Machine-learning estimates, not calculations

With ML-predicted r2SCAN+rVV10, we obtain for a hexagonal Pt₂Ge (101̄0)/tetragonal BaTe₂ (112) stack (remark: this method failed a lab check: work of separation) a work of separation of 1.44 J/m2.
With ML-predicted r2SCAN+rVV10, we obtain for a cubic Nb (110)/cubic Au (111) stack a work of separation of 3.78 J/m2.